Estimates from a network trained on simulations for known or invented materials

ML-r2SCAN+rVV10 run on AlRuSb(201) surface (space group Cmce, no. 64) finished: electron work function = 4.58 eV
ML-r²SCAN run on TaYZrScOx glass (Ta:Y:Zr:Sc = 54:19:18:9) (remark: a learned potential made the glass) finished: dielectric constant κ (static) = 20.1
ML-r²SCAN run on ZrPt2Se6 (space group P42/m), at 300 K finished: phonon thermal conductivity of the isotopically pure crystal = 7.9 W/m·K
ML-r²SCAN run on V4TiO12(201) surface (space group P213, no. 198) finished: valence band maximum below the vacuum level = 8.40 eV
ML-r²SCAN run on PdAg2 (space group C2/m) finished: incompressibility = 129 GPa
ML-r2SCAN+rVV10 run on Al2SiSe (space group I-42d) finished: me* = 0.41 m_e
ML-r2SCAN, quasi-harmonic to first order run on Al16V6SiSb19 (space group P-1) finished: mean linear thermal expansion coefficient at room temperature from r2SCAN = 7.5 ppm/°C
ML-r2SCAN+U run on Ba3SrS4(PO4)8 (space group C2/m) finished: modulus of rigidity = 20.8 GPa
ML-HSE06 + spin-orbit coupling run on In0.6875Al0.3125P0.625Sb0.375/InAs0.8125P0.1875 on GaSb(001) (remark: this method failed a lab check) finished: CBM of InAs0.8125P0.1875 relative to In0.6875Al0.3125P0.625Sb0.375 = -0.72 eV
ML-r2SCAN+rVV10 with HSE06 band edges run on AgYSrTe3 (space group Cmcm, no. 63), lithium-on-strontium substitution (Li_Sr), in the growth limit that most favours this defect (remark: further charges may be stable) finished: formation energy with the Fermi level at midgap = 0.16 eV
ML-r2SCAN with HSE06 band edges run on C6H4N4S3 (space group P21/c), Ce on S's site (remark: further charges may be stable) finished: trap level Et − Ev (+1/0) = 1.69 eV
ML-r2SCAN+U+rVV10 run on Al2Ba3O5Br2 (space group I41md, no. 109), temperature: 300 K finished: phonon thermal conductivity of the isotopically pure crystal = 3.3 W/m·K
ML-r²SCAN run on TiY2N2 (space group Pbcm, no. 57) finished: enthalpy of formation = -1.55 eV atom⁻¹
ML-r2SCAN+rVV10 run on Sn(100) on top of In2O3(11−20) (corundum structure) (remark: this method failed a lab check) finished: reversible work per unit area to separate the interface into two free surfaces = 0.96 J m⁻²
ML-HSE run on Li2NaRbI4 (space group I222, no. 23) finished: estimated VBM–CBM gap = 4.90 eV
ML-r²SCAN run on SiBTiSrOx glass (Si:B:Ti:Sr = 50:20:16:14) (remark: a learned potential made the glass) finished: dielectric constant κ (static) = 6.81
ML-r2SCAN with HSE06 band edges run on ScPd3/InP(110) metal-semiconductor junction (remark: this method failed a lab check) finished: n-type barrier height = 0.28 eV
ML-r²SCAN run on SnCs5As2P (space group P21/c, no. 14) finished: modulus of rigidity = 6.8 GPa
ML-r2SCAN+rVV10 with HSE06 band edges run on BiOI monolayer/WSi2(110) interface (remark: this method failed a lab check) finished: n-type barrier height = -0.58 eV
ML-r2SCAN+rVV10 with HSE06 band edges run on monolayer WSe2 on Ni(111) (remark: this method failed a lab check) finished: n-type barrier height = 0.83 eV
ML-r²SCAN run on Hg in Rh at 500 K finished: free energy of solute segregation to grain boundaries = -0.73 eV
ML-r2SCAN+rVV10 with HSE06 band edges run on CoSn2(110) deposited on NaRhO2(0001), lattice match 2 (remark: this method failed a lab check) finished: n-type barrier height = 2.02 eV
ML-HSE run on Y2Ba2Sb4O11 (space group Ibam, no. 72) finished: estimated VBM–CBM gap = 2.81 eV
ML-r²SCAN run on Sc2Mg3 (space group R-3m), (0001) surface finished: surface energy per unit area = 0.88 J m⁻²